Learned estimates of DFT results for real and hypothetical materials (not simulated directly)

the InGaAs₂(001)/MgAu interface was studied in ML-r2SCAN, where its interfacial energy equals 0.63 J/m2.
the diamond(001)/Mo₂N interface was studied in ML-r2SCAN, where its interfacial energy equals 3.92 J/m2.
the H-terminated diamond(001)/Sr interface was studied in ML-r2SCAN, where its interfacial energy equals 0.46 J/m2.
the GaN(000-1)/ScRh interface was studied in ML-r2SCAN, where its interfacial energy equals 1.29 J/m2.
InBi on c-BN(110) was studied in ML-r2SCAN, where its interfacial energy equals 3.45 J/m2.
the GaSb(110)/TaGe₂ interface was studied in ML-r2SCAN, where its interfacial energy equals 1.15 J/m2.
Within ML-r2SCAN, the CdTe(001)/In interface is found to have an interfacial energy of 0.08 J/m2.
Within ML-r2SCAN, the Cd₂SeTe(001)/ScNiSi interface is found to have an interfacial energy of -0.04 J/m2.
Within ML-r2SCAN, the AlGaSb₂(110)/W₂B interface is found to have an interfacial energy of 1.77 J/m2.
Within ML-r2SCAN, Au2Pb on AlGaN2(000-1) is found to have an interfacial energy of 1.63 J/m2.
Nb3In on ZnO(000-1) was studied in ML-r2SCAN, where its interfacial energy equals -1.62 J/m2.
Within ML-r2SCAN, the SiGe(110)/ScGa₃ interface is found to have an interfacial energy of 0.64 J/m2.
the 3C-SiC(110)/K interface was studied in ML-r2SCAN, where its interfacial energy equals 2.17 J/m2.
Within ML-r2SCAN, the ZnTe(001)/Pt₂Si interface is found to have an interfacial energy of 1.00 J/m2.
Within ML-r2SCAN, the H-terminated diamond(111)/Gd₃Si₅ interface is found to have an interfacial energy of 0.22 J/m2.
Within ML-r2SCAN, Ho on InAlAs2(001) is found to have an interfacial energy of -2.98 J/m2.
Within ML-r2SCAN, the CdSe(0001)/VSn₂ interface is found to have an interfacial energy of 0.37 J/m2.
Within ML-r2SCAN, TiB2 on Si(111), with segregated Hf is found to have an interfacial energy of 1.40 J/m2.
Within ML-r2SCAN, the GaN(10-10)/RhPb₂ interface is found to have an interfacial energy of 1.57 J/m2.
the InAs(110)/HfRh₃ interface was studied in ML-r2SCAN, where its interfacial energy equals 0.56 J/m2.
Within ML-r2SCAN, the AlN(0001)/HfMo₂ interface is found to have an interfacial energy of 1.82 J/m2.
Within ML-r2SCAN, the Ge(110)/YNi₃ interface is found to have an interfacial energy of -0.34 J/m2.
ZrB2 on InAlAs2(110) was studied in ML-r2SCAN, where its interfacial energy equals 1.73 J/m2.
Within ML-r2SCAN, ScAu on Cd2SeTe(001) is found to have an interfacial energy of -0.47 J/m2.
YGa6 on Cd2SeTe(001) was studied in ML-r2SCAN, where its interfacial energy equals -0.35 J/m2.
the SiGe(001)/Sc₂Pt interface was studied in ML-r2SCAN, where its interfacial energy equals -0.08 J/m2.
the ZnS(001)/La₄Rh₃ interface was studied in ML-r2SCAN, where its interfacial energy equals -1.87 J/m2.
the BAs(001)/α-FeSi₂ interface was studied in ML-r2SCAN, where its interfacial energy equals 1.67 J/m2.
Within ML-r2SCAN, V2H on 4H-SiC(000-1) is found to have an interfacial energy of 1.38 J/m2.
the Si(110)/VCoSi interface, with Al segregation was studied in ML-r2SCAN, where its interfacial energy equals 1.25 J/m2.
the c-BN(001)/SrSi interface was studied in ML-r2SCAN, where its interfacial energy equals 3.62 J/m2.
Within ML-r2SCAN, the Si(001)/Pd₂Ga interface, with Er segregation is found to have an interfacial energy of 0.10 J/m2.